Estimates, from a fitted model

Columns: ML-estimated heat of formation [eV per atom]; ML-estimated thermal conductivity [W/m·K]; ML-estimated average atomic volume [Å³]; ML-estimated polycrystalline Young's modulus [gigapascals]
CsAl<sub>2</sub> (Pbca) is -0.06, 8.9, 32.0, 37
Sc<sub>4</sub>Sn<sub>3</sub>O<sub>12</sub> (R-3) is -2.99, 5.1, 11.52, 240
Li<sub>12</sub>H<sub>5</sub>C<sub>5</sub>N<sub>13</sub> is -0.60, 4.27, 10.44, 43
KMoO<sub>3</sub> is -2.12, 84, 12.29, 240
Ti<sub>5</sub>Cr<sub>24</sub> is 0.00, 33.7, 12.86, 250
OBr<sub>2</sub> is -0.01, 1.73, 25.0, 17
LaPd<sub>2</sub> is -0.85, 22.3, 19.66, 100
PSe<sub>2</sub> is -0.16, 2.84, 26.8, 23